| Compound | Symmetry | System | Theory | Remark | Result |
|---|---|---|---|---|---|
| amorphous Ge30Sb26Te44 | - | - | ML-r²SCAN+D3 | a learned potential made the glass | energy of formation per atom 0.05 eV atom⁻¹ |
| ZnPtO3 | R3c | (11-20) surface | ML-r²SCAN | - | VBM depth below vacuum 6.39 eV |
| AmPtBa$_2$O$_6$ | #12 | neutral oxygen vacancy, O-rich chemical potentials | ML-r²SCAN | - | defect formation energy 2.77 eV |
| FeP glass (atomic ratio Fe:P = 90:10) | - | - | ML-r²SCAN | a learned potential made the glass | density 7.37 g/cm3 |
| Tl$_4$PaThSe$_6$ | #11 | - | ML-HSE06 | - | estimated band gap 1.67 eV |
| Ni–Si–B–H glass (23 at.% Ni, 10 at.% Si, 50 at.% B and 17 at.% H, ρ = 1.893 g/cm³) | - | - | ML-r²SCAN+rVV10 | a learned potential made the glass | ΔE$_{form}$ 0.10 eV atom⁻¹ |
| Al$_4$Hf$_6$Ho$_2$O$_{21}$ | #227 | - | ML-r²SCAN0 | without LO-TO splitting | highest optical phonon frequency at Γ 863 1/cm |
| B$_{14}$H$_{14}$BrNO$_3$ | #2 | - | ML-r²SCAN+rVV10 | - | m$_h$* 14.3 mₑ |
| amorphous Al55La27Ta18 oxide | - | - | ML-HSE06 | a learned potential made the glass | estimated band gap including tail states 5.30 eV |
| Bi$_4$Ca$_3$O$_9$ | #148 | at a temperature of 300 K | ML-r²SCAN | - | lattice thermal conductivity without isotope scattering 1.54 W m-1 K-1 |
| Ir(110) contact to antimonene monolayer | - | - | ML-r²SCAN+rVV10 with HSE06 band edges | this method failed a lab check | Schottky barrier height for electrons 0.96 eV |
| Sn$_3$GaS$_6$ | #11 | - | ML-r²SCAN+rVV10 | - | elastic shear modulus 15.9 GPa |